# Surrogate-model predictions for real and hypothetical materials

Crystal; Symmetry; Case; Functional; Remark; Result
orthorhombic CsSeH; Pnma; missing H atom, under the most favorable growth conditions for the defect; ML-r²SCAN with HSE06 band edges; further charges may be stable; formation energy with Fermi level in mid gap 0.69 eV
Sr3Sc2O6; I4/mmm; interstitial H, in the growth that favours it most; ML-r²SCAN with HSE06 band edges; further charges may be stable; formation energy with Fermi level in mid gap 0.71 eV
monoclinic InGa2N3; Cc; substitutional Zn on the Ga site; an ML model of the study of a defect (r²SCAN+rVV10, against HSE06's band edges); further charges may be stable; defect's formation energy in mid-gap, under the growth that favours it 1.56 eV
ScTiSbO6; P21; Zr on Sc's site, in the growth that favours it most; ML-r²SCAN+rVV10 with HSE06 band edges; further charges may be stable; formation energy with Fermi level in mid gap -0.67 eV
Li5AlO4; Pbca; Mg on Al's site, in the growth that favours it most; ML-r²SCAN with HSE06 band edges; further charges may be stable; formation energy with Fermi level in mid gap 0.23 eV
monoclinic Sb2OSe2; C2/m; missing Se atom, under the most favorable growth conditions for the defect; ML-r²SCAN+rVV10 with HSE06 band edges; further charges may be stable; formation energy with Fermi level in mid gap 0.82 eV
CsPrMgCd2S5; P3m1; S on Cd's site, in the growth that favours it most; ML-r²SCAN with HSE06 band edges; further charges may be stable; formation energy with Fermi level in mid gap 1.56 eV
monoclinic MgCd2S3; Cc; missing Mg atom, under the most favorable growth conditions for the defect; ML-r²SCAN+rVV10 with HSE06 band edges; further charges may be stable; formation energy with Fermi level in mid gap 2.19 eV